ML-r2SCAN+U gives ScWMoO₆ [P3̄1c] a conduction-band effective mass of 2.01 m_0.
ML-r2SCAN+rVV10 gives Cs₆Ca₂ZnCu₃Sb₅ [Cmc2₁] a conduction-band effective mass of 0.61 m_0.
ML-r2SCAN+rVV10 gives NH₄AuWS₄ [I4̄] a conduction-band effective mass of 1.14 m_0.
ML-r2SCAN+rVV10 gives As₁₆H₁₀F₂O₃ [P1̄] a conduction-band effective mass of 1.65 m_0.